Surrogate-model predictions for real and hypothetical materials (not simulated directly)

When the (0001) surface of Rb3NaP2O6F2 [P-3m1] is calculated with ML-r2SCAN meta-GGA, the ionization potential (IP) is 5.02 eV.